# Learned estimates of DFT results for real and hypothetical materials (not simulated directly)

ML-HSE run on SbF4 (space group #14) finished: estimated band gap = 4.99 eV
ML-GW (G₀W₀@r2SCAN) run on KLaMgTeO6 (space group P-3m1) finished: estimated band gap = 5.71 eV
ML-HSE run on TiTa4Te8 (space group P63/mmc) finished: estimated band gap = 0.00 eV
ML-DD-r2SCANH with spin-orbit coupling run on Se2Br (space group #12) finished: estimated band gap = 1.65 eV
ML-G0W0 with spin-orbit coupling run on MgGa2S4 (space group #12) finished: estimated band gap = 3.35 eV
ML-HSE run on SrHf(PS4)2 (space group #147) finished: estimated band gap = 2.61 eV
ML-GW (G₀W₀@HSE06) run on CdInGaTe4 (space group #82) finished: estimated band gap = 2.14 eV
ML-HSE06+D3 run on Cs2CdIn (space group #63) finished: estimated band gap = 0.00 eV
ML-HSE run on Pb3SbNiNb3O13 (space group P31) finished: estimated band gap = 2.67 eV
ML-HSE run on HgBi2F6 (space group #227) finished: estimated band gap = 3.94 eV
ML-G0W0 with spin-orbit coupling run on CdBe2Te3 (space group #65) finished: estimated band gap = 2.69 eV
ML-HSE run on Ca2SeS (space group Pmmn) finished: estimated band gap = 3.10 eV
ML-HSE run on MgB16N16 (space group #186) finished: estimated band gap = 3.35 eV
ML-GW (G₀W₀@r2SCAN) run on Li6Mg2ZnSi3Se12 (space group P-1) finished: estimated band gap = 4.40 eV
ML-HSE run on K2CrTi2Se6 (space group #12) finished: estimated band gap = 0.96 eV
ML-HSE run on CeTaSe2 (space group #1) finished: estimated band gap = 0.00 eV
ML-HSE run on La9OsBr12Cl5 (space group #11) finished: estimated band gap = 0.83 eV
ML-HSE run on BaHHf2O8 (space group #2) finished: estimated band gap = 4.41 eV
ML-GW (G₀W₀@r2SCAN) run on ScNb3Al3VO16 (space group #2) finished: estimated band gap = 4.48 eV
ML-HSE run on Ca7ZnZr12O32 (space group #8) finished: estimated band gap = 5.43 eV
ML-HSE run on HfTi2N (space group C2/m) finished: estimated band gap = 0.00 eV
ML-G0W0 with spin-orbit coupling run on Na3AuO3 (space group #162) finished: estimated band gap = 4.20 eV
ML-HSE run on Cs2NaAlBi2 (space group #72) finished: estimated band gap = 1.15 eV
ML-HSE run on Mg2TeS (space group I-42d) finished: estimated band gap = 3.39 eV
ML-HSE run on Th7Cu2Te2Se12 (space group #147) finished: estimated band gap = 1.18 eV
ML-HSE run on BaCa2La2N10 (space group #123) finished: estimated band gap = 0.00 eV
ML-HSE run on Ba2GaAlTe5 (space group #36) finished: estimated band gap = 1.15 eV
ML-HSE run on Mg4Sb2TeSeO12 (space group #8) finished: estimated band gap = 3.02 eV
ML-HSE run on Ba2Ag2HfSe5 (space group C2/m) finished: estimated band gap = 0.93 eV
ML-HSE run on CdBeSe2 (space group #115) finished: estimated band gap = 2.54 eV
ML-HSE run on LiCdInTe3 (space group Cm) finished: estimated band gap = 1.81 eV
ML-DD-r2SCANH with spin-orbit coupling run on TlGeSe3 (space group #227) finished: estimated band gap = 0.99 eV